Machine-learning estimates, not calculations

Formula	Symmetry	System	Functional	Remark	Result
monoclinic HfO2	P21/c	Ta on Hf's site next to interstitial Li	ML-predicted DFT-HSE06	shallow levels aren't counted	transition level below conduction band (+1/0) 0.91 eV
3C-carborundum	-	V(Si)-mediated Y(Si) diffusion, -2 charge state	surrogate DFT-r2SCAN	-	migration barrier 4.08 eV